compound; space group; method; result
BiGeTe3; P-31m; ML-r2SCAN+rVV10 and r2SCAN; mean longitudinal polar phonon 13.9 meV
Ba2CaSc2O6; I4/mmm; ML-r2SCAN+SOC; conduction spin splitting coefficient α 0.0000 eV Å
Nb(111) on a SrTiO3(100) substrate; -; ML-r2SCAN+rVV10; interface dipole -0.29 eV
NbMnSn4; P6222; ML-DFT-r2SCAN; width of hyperbolic range 0.000 eV